# Properties predicted by machine learning for known or invented materials

When amorphous As25Te20Se55 is calculated with ML-r2SCAN+rVV10 (remark: a learned potential made the glass), the formation energy is 0.02 eV/atom.
When MgO-SiO$_2$-HfO$_2$ glass (molar ratio 75:14:11) is calculated with ML-r2SCAN+rVV10 (remark: a learned potential made the glass), the formation energy is -3.06 eV/atom.
We ran ML-r²SCAN on glassy Al$_{80}$W$_{20}$ (remark: a learned potential made the glass) and found that its formation energy is 0.10 eV/atom.
When amorphous Nb65Te21Ge14 oxide is calculated with ML-r2SCAN+rVV10 (remark: a learned potential made the glass), the formation energy is -2.37 eV/atom.
When Al$_2$O$_3$-SiO$_2$-B$_2$O$_3$ glass (molar ratio 43.7:51.9:4.4) is calculated with ML-r2SCAN+rVV10 (remark: a learned potential made the glass), the formation energy is -3.05 eV/atom.
We ran ML-r2SCAN+rVV10 on amorphous Ti58Al42 oxide (remark: a learned potential made the glass) and found that its formation energy is -3.26 eV/atom.
When K$_{30}$S$_{30}$Sb$_{28}$Te$_{12}$ glass is calculated with ML-r2SCAN+rVV10 (remark: a learned potential made the glass), the formation energy is -0.57 eV/atom.
We ran ML-r2SCAN+rVV10 on SrO-HfO$_2$-Ta$_2$O$_5$-SiO$_2$ glass (molar ratio 44.2:30.9:10.5:14.4) (remark: a learned potential made the glass) and found that its formation energy is -3.37 eV/atom.